compound	space group	case	theory	remark	result
monoclinic Au2O11Se4	#15	hydrogen interstitial	ML-DD-RSH-CAM	further charges may be stable	donor level (+/0) above Ev 2.75 eV
Zr3CoRh2	Cmmm	(010) surface	ML-RPBE	-	E_ads(H) from RPBE -0.59 eV